Estimates, from a fitted model

ML-estimated Young modulus [GPa]
Hf0.3Nb0.7C | 480
DyTlCl4 | 25
Sm2S0.03O2.97 | 150
FeGe0.4Si1.6 (#64) | 280
Al0.8In0.2 | 56
Ca0.9Sc1.1MgO4 | 200
LaP3 | 90
Pm2Se3 | 90
Fe2.397Mn0.147Ca0.441O4 | 180
Ti3AuC2 | 250
Zr2.64Ni2Sn0.36 | 150
Zr3Al9NiFe8 | 200
P0.7Si0.3Fe2 | 220
MgPt(BO3)2 (#148) | 230
V0.95P0.05N | 400
TiMnPb | 110
Al2Ni | 140
Fe0.97Ni0.03 | 200
Ga0.08Sn0.92O2 | 250
Ti7Nb3C7Se3 | 300
Ti0.83V0.17C | 470
GdAl2.94Ge0.06 | 120
Si0.4B0.6 | 300
ZrAu5 | 110